Estimates for ideal, clean interfaces

Mo2GaC(0001) on top of RuTe2(111) | surrogate r2SCAN+rVV10 (remark: this method failed a lab check: work of separation) | interface separation energy 3.03 J m⁻²
Pd4Se(001) on top of Co2MnSn(100) | surrogate r2SCAN+rVV10 | interface separation energy 4.03 J m⁻²
Fddd TiSi2(001) on P-3m1 Tm2O2S(0001) | surrogate r2SCAN+rVV10 (remark: this method failed a lab check: work of separation) | interface separation energy 1.45 J m⁻²
MnPd(110) on top of HfSiO4(101) | surrogate r2SCAN+rVV10 (remark: this method failed a lab check: work of separation) | interface separation energy 1.29 J m⁻²